Hg0.5Mg0.5S/InP on GaAs(001)
functional: ML-HSE06 with spin–orbit coupling
remark: this method failed a lab check
VBO (first layer relative to the second layer): -0.96 eV

B-ended TiB<sub>2</sub>(0001) covered by Cu<sub>3</sub>Au(111)
functional: ML-r2SCAN+rVV10
remark: this method failed a lab check
interfacial cleavage energy: 3.57 J/m2

Sr5Zn5Sn (P-6m2), Zn and Sn on each other's sites, charge: 0
functional: ML-DFT-r2SCAN
close anti-site pair energy: 0.98 eV

C16H16F3NO4 (P-1)
functional: ML-r2SCAN+rVV10
modulus of rigidity (G): 5.5 GPa

Ca2(S2O5)(SO3) (P-1), interstitial O, in the growth that favours it most
functional: ML-r2SCAN with HSE06 band edges
remark: further charges may be stable
energy of defect formation with the Fermi level at the gap centre: 1.18 eV

TiN(100) (Fm-3m)/SrO<sub>2</sub>(001) (I4/mmm) interface
functional: ML-r2SCAN+rVV10 with HSE06 band edges
remark: this method failed a lab check
φ<sub>Bn</sub>: 2.50 eV

FeLiN<sub>3</sub>Ra<sub>2</sub>Zn(100) surface (Cc)
functional: ML-DFT-r2SCAN
γ<sub>surf</sub>: 0.57 J/m2

CTaTi(017) surface (Amm2)
functional: ML-DFT-PBEsol
γ<sub>surf</sub>: 2.62 J/m2

AlPaPt<sub>2</sub>(100) surface (Fm-3m)
functional: ML-DFT-r2SCAN
γ<sub>surf</sub>: 1.20 J/m2

BePd<sub>2</sub> (Pnnm)
functional: ML-DFT-r2SCAN
bulk modulus B<sub>0</sub>: 175 GPa

melt-quenched amorphous Ge<sub>25</sub>Te<sub>75</sub>
functional: ML-r2SCAN+D3
remark: a learned potential made the glass
predicted band gap (tail states excluded): 0.91 eV

Ag2InS3 (Fdd2), (111) surface
functional: ML-DFT-r2SCAN
γ<sub>surf</sub>: 0.36 J/m2